Machine-learning estimates, not calculations

| Formula | Space group | System | Functional | Result |
|---|---|---|---|---|
| zinc-blende GaAs | F-43m | B occupying one Ga site directly beside Mo at a site normally held by Ga | ML-predicted HSE06 | fixed-charge binding energy (q = -1) 0.05 eV |
| tetragonal GeO2 | - | first-neighbour pair formed by the Ni interstitial and substitutional Ga on the Ge site | surrogate HSE06 | charge-conserving binding energy for Ga_Ge(-1) + Ni_i(+2) → Ga_Ge–Ni_i(+1) 1.09 eV |
| hafnon, HfSiO4 | - | Mo_Hf substitutional defect immediately neighbouring Mo on the Si sublattice | surrogate HSE06 | association energy for Mo_Hf(-1) + Mo_Si(0) → Mo_Hf–Mo_Si(-1) 0.89 eV |
| zinc-blende InP | F-43m | C on In's site next to interstitial Mn | ML-predicted HSE06 | energy released by the reaction C_In(+1) + Mn_i(+1) → C_In–Mn_i(+2) 0.52 eV |
| rutile SnO2 | P42/mnm | complex of substitutional La on the Sn sublattice and Si substituting for O | ML-estimated HSE06 | energy released by the reaction La_Sn(-1) + Si_O(+2) → La_Sn–Si_O(+1) 1.62 eV |
| HfZrO4 | Pc | B on Hf's site next to C on Hf's site, an ordered alloy | estimated HSE06 | charge-conserving binding energy for B_Hf(-1) + C_Hf(-2) → B_Hf–C_Hf(-3) 0.82 eV |
| zinc-blende AlAs | - | V_As defect paired with one P atom in place of a host Al atom at nearest-neighbour distance | surrogate HSE06 | neutral complex dissociation energy 1.7 eV |
| In0.5Ga0.5As, with In and Ga in alternate (001) planes (the real alloy is mostly random) | - | complex of substitutional Fe on the Ga sublattice and a vacancy on the In site | surrogate HSE06 | complex binding energy, Fe_Ga(0) + v_In(-1) → Fe_Ga–v_In(-1) 0.25 eV |